Properties predicted by machine learning for real and hypothetical materials (not calculations).

* PdIn/InAlAs$_{2}$(001) metal-semiconductor junction: ML-DFT (r2SCAN) interface energy 0.84 J/m2
* Cs$_{2}$PuP$_{2}$O$_{7}$ (C2/c, #15): ML-DFT (r2SCAN) electron effective mass 12.4 m_e
* NaZn$_{4}$As$_{3}$ (P4/mmm, #123), at a temperature of 300 K: ML-DFT (r2SCAN) phonon thermal conductivity of the isotopically pure crystal 1.34 W/mK
* non-crystalline SiAlO$_{x}$N$_{y}$ (Si:Al = 96:4, O:N = 94:6): ML-DFT (r2SCAN) (remark: a learned potential made the glass) ΔE$_{form}$ -2.77 eV per atom
* NaFeAlH$_{6}$ (Cm, #8): ML-DFT (r2SCAN) electron effective mass 1.22 m_e
* Hf$_{7}$V(As$_{2}$O$_{7}$)$_{8}$ (P-1, #2): ML-PBE0 predicted VBM–CBM gap 4.13 eV
* Ba$_{2}$MgGe$_{2}$O$_{7}$ (P-42$_{1}$m, #113), substitutional Li impurity at the Mg site ($\mathrm{Li_{Mg}}$), growth conditions most conducive to defect formation: ML-r2SCAN with HSE06 band edges (remark: further charges may be stable) E$_{form}$ (E$_{F}$ at midgap) 0.63 eV
* Nb$_{3}$ZnGeF$_{13}$ (R-3, #148): ML-hybrid DFT (HSE06) high-frequency dielectric constant ε$_{∞}$ 2.82
* Zn$_{3}$CdO$_{4}$(201) (Cmmm, #65): an ML model of the study of adsorption in HSE06 (starting from r2SCAN's structures) hybrid-DFT (HSE06) adsorption energy for *H -0.09 eV
* non-crystalline Pb$_{0.62}$Zr$_{0.38}$O$_{1.38}$: ML-r2SCAN+rVV10 (remark: a learned potential made the glass) modulus of elasticity in tension 46.7 GPa
* PAl3O6 (R3): ML-DFT (r2SCAN) predicted VBM–CBM gap 4.80 eV
* NaSrP$_{3}$O$_{6}$N$_{3}$H$_{3}$ (C2/m, #12): ML-DFT (r2SCAN) effective mass of a hole (m*$_{h}$) 5.6 m_e
* Ta$_{6}$Be$_{3}$Zn$_{5}$Tc$_{6}$Ir$_{8}$ (P4/mmm, #123): ML-DFT (r2SCAN) bulk modulus B$_{0}$ 256 GPa
* Sc$_{2}$O$_{2}$(O$_{2}$) (C2/m, #12): ML-r2SCANh static dielectric constant ε$_{0}$ 12.5
* AgIn$_{5}$S$_{8}$ (Pmma, #51): ML-HSE06+D3 E$_{f}$ -0.66 eV per atom
* interface of β-Ga$_{2}$O$_{3}$ with β-Ga$_{0.75}$Al$_{1.25}$O$_{3}$ on β-Ga$_{2}$O$_{3}$(−201): an ML model of a dielectric-dependent hybrid+SOC (remark: this method failed a lab check) E$_{c}$(β-Al$_{1.25}$Ga$_{0.75}$O$_{3}$) - E$_{c}$(β-Ga$_{2}$O$_{3}$) 1.03 eV
* C$_{8}$H$_{20}$F$_{6}$Sb$_{4}$O$_{6}$PRh$_{2}$ (P-1, #2): ML-r2SCAN+rVV10 effective mass of a hole (m*$_{h}$) 7.3 m_e
* Zr$_{15}$Sc$_{6}$WN$_{20}$ (Pm, #6): ML-DFT (r2SCAN) shear modulus μ 159 GPa
* a-Ga$_{8}$P$_{37}$W$_{55}$: ML-DFT (r2SCAN) (remark: a learned potential made the glass; the modulus is about 15% above a fully relaxed glass's) modulus of elasticity in tension 191 GPa
* film of SrPd$_{5}$(10-10) [P6/mmm] on ZnO$_{2}$H$_{2}$(101) [P2$_{1}$2$_{1}$2$_{1}$]: ML-r2SCAN+rVV10 (remark: this method failed a lab check) work of separation 1.40 J/m2
* monolayer WS2 on HfTe2: ML-r2SCAN+rVV10 with HSE06 band edges (remark: this method failed a lab check) n-SBH 1.06 eV
* CrFe$_{3}$Ge$_{2}$O$_{10}$(110) (Pna2$_{1}$, #33), from the bulk band edges: ML-r2SCAN+U ionization potential 6.92 eV
* TiMo$_{3}$N$_{4}$ (Pm-3m, #221): ML-hybrid DFT (HSE06) predicted VBM–CBM gap 0.00 eV
* Mg$_{10}$Ti$_{3}$Sn$_{2}$O$_{20}$ (Cm, #8): ML-DFT (r2SCAN) bulk modulus B$_{0}$ 147 GPa